Estimated by a model fitted to DFT

[estimated r²SCAN] corundum aluminum oxide in R-3c, Si diffusing interstitially, q = +2: migration barrier = 2.66 eV
[ML-r²SCAN] diamond-cubic carbon in Fd-3m, diffusion of C-site O via C vacancies, q = 0: migration barrier = 6.35 eV
[ML-r²SCAN] monoclinic hafnia in P21/c, Cu diffusing interstitially, q = 0: migration barrier = 1.97 eV
[surrogate HSE] InP in F-43m, Ge migration by the interstitial mechanism, zinc-blende, charge 0: migration barrier = 0.85 eV